Machine-learning estimates, not calculations

crystal	method	remark	work of separation [J/m²]
Pd(111) on Ta-ended TaB2(0001) (aluminium diboride structure)	estimated r2SCAN+rVV10	this method has passed no lab check, and failed one on pairs that react	5.53
P-3m1 ZrSe2(0001) on Fm-3m Cs2PbCl6(111)	estimated r2SCAN+rVV10	-	0.22
Pm-3m RuAl(111) on P63/mmc PtSn(10-10)	estimated r2SCAN+rVV10	-	3.19
R-3m Pt2Te3(0001) on Pnma Pt2Ge3(001)	estimated r2SCAN+rVV10	-	0.82
Pnma CaZrO3(001) on I4mm BaSrTi2O6(100) [perovskite (110)]	estimated r2SCAN+rVV10	-	2.67
CsCl-type SmRh (110) with a rhombohedral bismuth (01-12) overlayer	estimated r2SCAN+rVV10	-	1.68
silica (101) [P4$_{1}$2$_{1}$2] with a C15 YNi$_{2}$ (111) overlayer	estimated r2SCAN+rVV10	this method failed a lab check: work of separation	3.52
orthorhombic RuGa$_{2}$ (111) with a tetragonal magnesium hydride (100) overlayer	estimated r2SCAN+rVV10	-	1.23
hexagonal niobium nitride (10-11) with a cubic ScPd$_{3}$ (110) overlayer	estimated r2SCAN+rVV10	-	3.71
monoclinic Ni$_{5}$Ge$_{3}$ (110) with a trigonal tantalum hemicarbide (01-11) overlayer	estimated r2SCAN+rVV10	-	3.57
trigonal nickel ditelluride (0001) with a tetragonal niobium phosphide (101) overlayer	estimated r2SCAN+rVV10	-	1.32
orthorhombic iridium monosilicide (101) with a CsCl-type PrHg (111) overlayer	estimated r2SCAN+rVV10	-	2.76
tetragonal Nb$_{4}$O$_{5}$ (201) with a rhombohedral PtTe (0001) overlayer	estimated r2SCAN+rVV10	-	1.13
tetragonal Cr$_{5}$B$_{3}$ (001) with a hexagonal dysprosium (10-10) overlayer	estimated r2SCAN+rVV10	-	3.99
monoclinic titanium trisulfide (10-1) with a tetragonal niobium tetratelluride (110) overlayer	estimated r2SCAN+rVV10	this method failed a lab check: work of separation	0.28
tantalum (110)/cubic perovskite-structured SrVO$_{3}$ (110) interface	estimated r2SCAN+rVV10	this method has passed no lab check, and failed one on pairs that react	2.75